1. amorphous Zr43Ti16Ta19P22: ML-DFT-r2SCAN (remark: a learned potential made the glass) dens. 7.7 g/cm3
2. amorphous Te79Ca21 oxynitride with 47% N: ML-r²SCAN+rVV10 (remark: a learned potential made the glass) dens. 4.8 g/cm3
3. amorphous Ta/Ti-doped HfO2 (13 cation % Ta and 6 cation % Ti): ML-r²SCAN+rVV10 (remark: a learned potential made the glass) dens. 9.0 g/cm3
4. amorphous Ni85Ta15 oxide: ML-r²SCAN+rVV10 (remark: a learned potential made the glass) dens. 6.6 g/cm3
5. a-Hf22.7Al10.3Zr6.6Ge1.7O21.1N37.6: ML-r²SCAN+rVV10 (remark: a learned potential made the glass) dens. 7.8 g/cm3
6. amorphous gallium-germanium-selenium (22 at.% Ga, 30 at.% Ge and 48 at.% Se): ML-r²SCAN+rVV10 (remark: a learned potential made the glass) dens. 4.9 g/cm3
7. a-Si24.6B6.5Hf5.1O53.7N10.2: ML-r²SCAN+rVV10 (remark: a learned potential made the glass) dens. 3.2 g/cm3
8. a-Pb-Al-O (cation ratio Pb:Al = 55:45): ML-r²SCAN+rVV10 (remark: a learned potential made the glass) dens. 6.5 g/cm3
9. amorphous hafnium-cobalt-yttrium alloy (40 at.% Hf, 38 at.% Co and 22 at.% Y): ML-DFT-r2SCAN (remark: a learned potential made the glass) dens. 9.9 g/cm3
10. a-In-W-Ge-O (cation ratio In:W:Ge = 45:31:24): ML-r²SCAN+rVV10 (remark: a learned potential made the glass) dens. 6.1 g/cm3
11. a-Ti-Zr-Sr-Si-O (cation ratio Ti:Zr:Sr:Si = 40:26:18:16): ML-r²SCAN+rVV10 (remark: a learned potential made the glass) dens. 4.2 g/cm3
12. a-Zn-Mg-Sn-Si-O (cation ratio Zn:Mg:Sn:Si = 61:18:15:6): ML-r²SCAN+rVV10 (remark: a learned potential made the glass) dens. 5.2 g/cm3